Machine-learning estimates, not calculations

formula & method & work of interfacial separation [J/m^2] \\
\hline
Xe (111) [Fm-3m] on LiB3O5 (100) [Pna2_1] & surrogate r2SCAN+rVV10 & 0.2 \\